Read every value below as a machine-learned estimate of what the stated method would give, not as a calculation or measurement. Some random noise has been added.

Modelling substitutional Se placed at the CaGe-on-Si(001) interface (remark: an idealized interface) with estimated r2SCAN, one finds that the segregation energy is about -2.84 eV.
For the dopant segregation energy (positive if the dopant prefers the semiconductor interior to every interface site) of interstitial Nb at the junction of V3Ge (relaxed from COD 1538974) and Si(111) (remark: an idealized interface), estimated r2SCAN yields -3.1 eV.
Note that the estimated r2SCAN minimum segregation energy (interface minus semiconductor interior, at the most favourable site) for the S_i defect located at the Si(001)/Lu boundary (remark: an idealized interface) is about -5.4 eV.
The estimated r2SCAN value of the segregation energy (final minus initial energy as the dopant leaves the semiconductor interior for the best interface site) for interstitial H located at the Ge(001)/Zr boundary (remark: an idealized interface) is -1.21 eV.
Note on Be on a host lattice site at the interface that Ge(111) forms with In (body-centred tetragonal) (remark: an idealized interface): minimum segregation energy (interface minus semiconductor interior, at the most favourable site) with estimated r2SCAN is about 0.0 eV.
Estimated energy of segregation (dopant at the optimal interface site minus dopant in the semiconductor) for the Sc5Si3/Ge(001) heterointerface hosting one vanadium atom in an interstitial position (remark: an idealized interface) (estimated r2SCAN): about -2.7 eV.
The entry for substitutional Se on the Ge site placed at the RhTe2-on-Ge(110) interface (remark: an idealized interface) records the estimated r2SCAN bulk-to-interface segregation energy as -1.7 eV.
The estimated r2SCAN result for the interface segregation energy (lowest-energy interface site minus semiconductor bulk site) of an interface between V3Si (A15) and Si(110) containing the Zn interstitial (remark: an idealized interface) is -2.18 eV.
The estimated r2SCAN functional places the segregation energy (dopant energy at the best interface site minus that inside the semiconductor) for an interstitial Al atom at the interface between V and Si(110) (remark: an idealized interface) at -3.0 eV.
For an interface between Na and Ge(111) containing interstitial Zr (remark: an idealized interface), the interfacial segregation energy (energy at the preferred interface site, taking the semiconductor interior as zero) at the estimated r2SCAN level of theory is -1.9 eV.
